Output of a DFT surrogate (not first-principles results).

ML-r²SCAN run on Ba₄Ir₃O₁₀ (#14) (remark: without LO-TO splitting) finished: highest optical phonon frequency at Γ = 685 1/cm
ML-HSE06 with spin–orbit coupling run on AlP/AlAs₀.₇₅Sb₀.₂₅ heterostructure, pseudomorphic on InAs(110) (remark: this method failed a lab check) finished: valence band offset (AlP relative to AlAs₀.₇₅Sb₀.₂₅) = -0.42 eV